# Approximate values from a learned model

[ML-DFT-r2SCAN] tetragonal Dy2PtZn16 (P4_12_12, No. 92): bulk modulus = 101 GPa
[ML-DFT-r2SCAN] Re solute in Ta at 600 K: grain boundary segregation free energy = -0.15 eV
[ML-r2SCAN+rVV10] rhombohedral Pb3As2Te2S4 (R-3m, No. 166): formation energy per atom = -0.35 eV/atom
[an ML model of a dielectric-dependent hybrid + SOC] PbSnO3/PbZrO3 interface, pseudomorphic on GdScO3(001) (remark: this method failed a lab check): barrier height for holes going from PbSnO3 to PbZrO3 = -0.31 eV
[ML-r2SCAN+rVV10] B6O (01-12) [R-3m]/IrO2 (101) [P4_2/mnm] junction (remark: this method failed a lab check): W_sep = 4.11 J/m^2
[ML-DFT-r2SCAN] orthorhombic Ho3InS6 (Pnnm, No. 58): formation energy per atom = -2.00 eV/atom
[ML-DFT-r2SCAN] orthorhombic Mg6Rh2In (Immm, No. 71): plasma energy ħω_p = 3.86 eV
[ML-r2SCAN+rVV10] Sc2Zr3O4N2Br4 (P-3m1): bulk modulus = 54 GPa
[ML-DFT-r2SCAN] monoclinic calcium selenogallate (P2_1/c, No. 14): effective mass (holes) = 1.23 m0
[ML-r2SCAN+rVV10] C17H20O2 (P-1): average electron effective mass = 7.6 m0
[ML-r2SCAN+rVV10 with HSE06 band edges] MgCd3Te4 (P-43m), F on Te's site, in the growth that favours it most (remark: further charges may be stable): midgap formation energy = 2.05 eV
[ML-r2SCAN with HSE06 band edges] triclinic C22H16Cd2N6O8 (P-1, No. 2), sulfur on the nitrogen site (remark: further charges may be stable): (0/-1) charge transition level above the VBM = 3.54 eV
[ML-r2SCAN+rVV10] Ru7B3 (0001) [P6_3mc]/Co2B (110) [I4/mcm] junction (remark: this method failed a lab check): W_sep = 5.62 J/m^2
[ML-r2SCAN with hybrid band edges] amorphous Hf0.8Y0.2O1.16N0.5 on GaN (remark: a learned potential made the glass; this method failed a lab check): conduction-band offset ΔEc (Hf0.8Y0.2O1.16N0.5 relative to GaN) = 1.14 eV
[ML-r2SCAN+rVV10] Cs3Tb2Br9 (R-3c), (01-12) surface (remark: 4f levels left out): IP = 6.96 eV
[ML-DFT-HSE06] hexagonal BaAgP(10-10) surface (P6_3/mmc, No. 194), from the bulk band edges: IP = 3.15 eV
[ML-DFT-r2SCAN] orthorhombic C2H4N6O (Pnn2, No. 34), N_H–H_N double antisite, charge: 0: antisite pair formation energy (nearby sites) = 0.57 eV
[ML-DFT-r2SCAN] Cs5Si2 (P4/mmm): formation energy per atom = -0.03 eV/atom
[ML-r2SCAN+rVV10] trigonal Li2Ag4Te2Se (P-3m1, No. 164) (remark: without LO-TO splitting): highest phonon wavenumber at q = 0 (without LO–TO splitting) = 279 cm^-1
[ML-r2SCAN with HSE06 band edges] BeTe (P63mc), interstitial Mn, in the growth that favours it most (remark: further charges may be stable): midgap formation energy = 3.13 eV
[ML-DFT-r2SCAN] tetragonal Rh6PdPt(214) surface (P4/mmm, No. 123): E_surf = 2.24 J/m^2
[ML-r2SCAN and HSE06] orthorhombic Cu2MgO3 (Pmmn, No. 59): clamped-ion dielectric permittivity ε(∞) = 4.71
[ML-r2SCAN+rVV10] a-B48Ge16Se36 (remark: a learned potential made the glass): elastic modulus = 64 GPa
[ML-revTPSS] rhombohedral Zn6Ga8Sn (R-3, No. 148): formation energy per atom = 0.08 eV/atom